Estimates for ideal, clean interfaces

Compound  Theory  Work of separation W_sep [J/m^2]
film of tetragonal ditungsten boride (211) on orthorhombic YGe3 (001)  estimated r2SCAN+rVV10  3.26